Estimates, from a fitted model

For each compound: ML-estimated total thermal conductivity [W/mK]; ML-estimated Debye temperature [kelvin]
YRb₂KBr₆ 0.69, 138
Cd3Hg2O4Se 1.6, 192
RbZr₂Se₆ 2.2, 175
PdHgSeCl 1.2, 140
LiNiBi 21, 218
Ba₄Zr₃Se₁₀ 0.68, 225
Ag₃SbS₄ 0.49, 180
Sc4As2S9 1.9, 314